## Ba7In4HfNb4O24 [R3m, no. 160]
ML-r²SCAN results
formation energy from the elements: -2.90 eV per atom

## Ac5Al3Re12Sn2O48 [Pmm2, no. 25]
ML-r2SCAN+rVV10 results
formation energy from the elements: -2.32 eV per atom

## CaTi8Zn7O24 [Cc, no. 9]
ML-HSE06+D3 results
formation energy from the elements: -2.67 eV per atom

## CsBaAsS4 [Pnma, no. 62]
ML-r2SCAN+rVV10 results
formation energy from the elements: -1.26 eV per atom

## Ag2MgSiO4 [I-4, no. 82]
ML-r²SCAN results
formation energy from the elements: -1.92 eV per atom

## ordered Na0.5Li0.5BNH5 [P-1, no. 2]
ML-r2SCAN+rVV10 results
formation energy from the elements: -0.39 eV per atom

## Ta3B4RuW5 [Pmmn, no. 59]
ML-r²SCAN results
formation energy from the elements: -0.49 eV per atom

## Sn2CoNi3 [R-3m, no. 166]
ML-r²SCAN results
formation energy from the elements: -0.02 eV per atom